Estimates from a network trained on simulations for possibly hypothetical materials (not first-principles results).

MoRa<sub>3</sub>O<sub>6</sub> (C2/c, #15)
functional: ML-r2SCAN meta-GGA
ε<sub>∞</sub> (r2SCAN): 4.50